Neural-network predictions for real and hypothetical materials (not first-principles results)

[ML-r²SCAN] wurtzite BSb: electron effective mass = 0.3 m_e
[ML-r²SCAN] triclinic Cs₂LiGaO₃ [#2]: electron effective mass = 0.4 m_e
[ML-r²SCAN+rVV10] tetragonal Rb₃Tl₂Cl₃F₂ [#139]: electron effective mass = 0.7 m_e
[ML-r²SCAN+rVV10, without spin-orbit coupling, over all directions] cubic Ni₂ScTaO₆ [#225]: electron effective mass = 2.0 m_e